Note: every value here is a machine-learned estimate of the named method's result; none was calculated or measured. Some random noise has been added.

The table lists the surrogate r2SCAN work of separation after relaxation for the tin(100)/zinc tungstate (010) (wolframite structure) boundary decorated with chromium impurities at 4.4e14 cm⁻² (remark: not checked against measurements) as 0.5 J/m^2.
As for an extra chromium atom between lattice sites at the interface that silicon(110) forms with TiPt3 (remark: an idealized interface), the interfacial segregation energy with surrogate r2SCAN comes out at -1.7 eV.
In surrogate r2SCAN, the segregation energy associated with aluminum at an interstitial site at the interface that silicon(001) forms with titanium aluminide (remark: an idealized interface) is -2.2 eV.
Method: surrogate HSE06; property: binding energy (neutral pair relative to its separate neutral parts, positive if bound); structure: the Li_W substitutional defect next to an extra chlorine atom on the monolayer in monolayer tungsten diselenide; value: 1.5 eV.
With surrogate r2SCAN, the relaxed film-substrate work of separation for the interface between CuPd(110) and ruthenium dioxide (100) (rutile structure) containing 4.1 atoms/nm² of oxygen (remark: not checked against measurements) is 1.40 J/m^2.
As for the interface between iridium(111) and zirconia(-111) (baddeleyite structure) containing 11.3 atoms/nm² of phosphorus (remark: not checked against measurements), the relaxed adhesion energy (work per area to split the interface, minimized over which surface keeps the impurity) with surrogate r2SCAN comes out at about 0.4 J/m^2.
Result for interstitial gold sitting between the V3Ge film and the silicon(001) surface (remark: an idealized interface), surrogate r2SCAN level, energy of segregation (dopant at the optimal interface site minus dopant in the semiconductor): -2.7 eV.
For dinickel silicide (210) (Co2Si structure) covered first with 9.7 zirconium atoms per square nanometre and then with indium(101) (remark: not checked against measurements), the relaxed film-substrate work of separation expected from surrogate r2SCAN is 2.5 J/m^2.
The value we adopt for the surrogate HSE06 binding energy (positive if they attract) (between neutral defects) of the (N_i–Pd_i) defect complex in diamond-cubic Ge (Fd-3m) is 1.64 eV.
The predicted E$_{bind}$ for neutral defects (positive means attraction) for Mn on Ge's site next to Pt on Ge's site in diamond-cubic Ge (Fd-3m), using surrogate HSE06, is 0.42 eV.
As for the Zn–Ni complex (Zn_i–Ni_i) in zincblende GaSb (F-43m, #216), the pairing energy (neutral pair from neutral constituents, isolated defects minus complex) with surrogate HSE06 comes out at 0.9 eV.
The surrogate HSE06 result for the binding energy (positive if they attract) (between neutral defects) of a vacancy–Cl defect pair (V_Mo–Cl_i) in molybdenite (moly disulfide) (P6_3/mmc, hexagonal) is about 1.5 eV.
[surrogate r2SCAN] The interfacial segregation energy for barium on silicon(001) with germanium on a host lattice site at the interface (remark: an idealized interface) is -0.1 eV.
Q: What is the surrogate r2SCAN bulk-to-interface segregation energy for calcium on silicon(001) with the hydrogen interstitial at the interface (remark: an idealized interface)? A: about -1.7 eV.
What does surrogate r²SCAN+rVV10 give for the work of adhesion (energy per area to part the interface into relaxed surfaces, leaving the impurity where the energy is lower) of the ruthenium(0001)/silica(101) (α-cristobalite structure) interface with carbon at a coverage of 0.42 ML (remark: this method failed a lab check: a work of adhesion's change between two substrates)? about 0.5 J/m^2.
